Wherever a method is named below, the value is a machine-learned estimate of what it would give, not a calculation or measurement. Some random noise has been added.

Within ML-estimated r2SCAN meta-GGA, the segregation energy (best interface site versus semiconductor bulk, negative values favour pile-up) for Ga on the Si sublattice at the boundary between Si (001) and a film of ZrGe (FeB type) (remark: an idealized interface) comes to -1.0 eV.
Evaluating the segregation energy (dopant energy at the best interface site minus that inside the semiconductor) for NiSi2 on Si (110) with Al on the Si sublattice at the interface (remark: an idealized interface) with ML-estimated r2SCAN meta-GGA gives -2.0 eV.
If ML-estimated r2SCAN meta-GGA is used for the YPt3/Ge (110) interface with substitutional S (remark: an idealized interface), the resulting minimum segregation energy (interface minus semiconductor interior, at the most favourable site) is about -2.7 eV.
Modelling an interstitial Al atom in the interfacial region of Pt2Sn3/Si (001) (remark: an idealized interface) with ML-estimated r2SCAN meta-GGA, one finds that the dopant segregation energy (best interface site relative to the semiconductor interior, negative if the interface is preferred) is -3.0 eV.
In the case of interstitial Au sitting between the EuSi2 film and the Si (110) surface (remark: an idealized interface), the interface segregation energy from ML-estimated r2SCAN meta-GGA is -3.43 eV.
ML-estimated r2SCAN meta-GGA puts the interface segregation energy (lowest-energy interface site minus semiconductor bulk site) for the Sn-on-Si substitution at the junction of Re and Si (001) (remark: an idealized interface) at -0.4 eV.
Within ML-estimated r2SCAN meta-GGA, the segregation energy (minimum dopant energy over interface sites minus its energy within the semiconductor) for the Cr3Ga/Si (001) heterointerface hosting the Zr_i defect (remark: an idealized interface) comes to -2.48 eV.
The ML-estimated r2SCAN meta-GGA number for the energy of segregation (dopant at the optimal interface site minus dopant in the semiconductor) of substitutional Be on the Ge site at the junction of FeGe and Ge (001) (remark: an idealized interface) is about -1.1 eV.
The short answer is that the ML-estimated r2SCAN meta-GGA interfacial segregation energy (energy at the preferred interface site, taking the semiconductor interior as zero) for an interface between NbGe2 (CrSi2 type) and Si (110) containing Be substituting for Si (remark: an idealized interface) is -1.8 eV.
